According to ML-r2SCAN, Mn in Cu at 850 K has a free energy of segregation to grain boundaries of -0.23 eV.

According to ML-r2SCAN, Br in an hcp Co matrix (T = 400 K) has a free energy of segregation to grain boundaries of -1.16 eV.

At the ML-r2SCAN level, a solid solution of calcium in copper at a temperature of 650 K shows a free energy of segregation to grain boundaries of -1.36 eV.

According to ML-r2SCAN, a solid solution of thallium in aluminum at a temperature of 550 K has a free energy of segregation to grain boundaries of -0.76 eV.